* Na3AsSe4 [Pmn21]: ML-r2SCAN and r2SCAN+rVV10 static permittivity 7.7